# Predictions of a model fitted to DFT for possibly hypothetical materials (not first-principles results)

ML-r2SCAN and r2SCAN+rVV10 run on CdGaAsS [Cc] finished: static dielectric constant κ = 11.4
ML-r2SCAN run on Mg2SeTe [I-42d, tetragonal] finished: static dielectric constant κ = 7.2
ML-r2SCAN run on Mg2BeCrN4 (magnesium beryllium chromium nitride) [Pm, monoclinic] finished: static dielectric constant κ = 13.7
ML-r2SCAN, with HSE06's ε∞ run on BeGa2O4 (beryllium gallium oxide) [R-3, rhombohedral] finished: static dielectric constant κ = 7.3